Crystal, Space group, Case, Functional, Result
B dissolved in Co (hcp) at 650 K, -, -, ML-r²SCAN, Gibbs free energy of grain boundary segregation -1.30 eV
Na₂HgSiTe₄, Pc, (010) slab, ML-r2SCAN+rVV10, ionization potential 5.19 eV